Machine-learning estimates for materials that may not exist (not calculations)

Formula & Symmetry & Functional & Predicted E$_{gap}$ [eV] \\
\hline
Ta2CoSi2 & C2/m & ML-r²SCAN & 0.00 \\
CoNiPt4 & P3m1 & ML-r²SCAN & 0.00 \\
Rh$_{5}$TaZr$_{6}$ & Immm, no. 71 & ML-r²SCAN & 0.00 \\
Ca4Sc3Ni & P4/mmm & ML-r²SCAN & 0.00 \\